Within ML-r2SCAN+U, MgNi8Co3(TaO4)8 (space group P21) is found to have a bulk modulus of 186 GPa.

I-42d CdSnP2(110) on Fd-3m HfW2(110) was studied in ML-r2SCAN+rVV10 (remark: this method failed a lab check), where its work of separation equals 3.66 J/m².

amorphous W59Ba41 oxide was studied in ML-r2SCAN meta-GGA (remark: a learned potential made the glass), where its static dielectric constant equals 10.6.

A neutral vacant Hf site in Hf2InN (space group P63/mmc) (Hf-rich) was studied in ML-r2SCAN meta-GGA, where its formation energy equals 2.51 eV.

Zn4SeS3(0001) surface (space group R3m) was studied in ML-r2SCAN meta-GGA, where its ionization potential equals 6.07 eV.

Within ML-r2SCAN+rVV10, C7H5N3O (space group P21/c) is found to have a hole mass of 5.5 m_e.

Within ML-DFT (PBEsol), the (101) facet of pentatitanium trisilicide (Ti5Si3) (space group I4/mcm) is found to have a surface energy of 2.22 J/m2.

Within ML-r2SCAN meta-GGA, NbCr2 on Si(001) is found to have an interface energy of 0.51 J/m².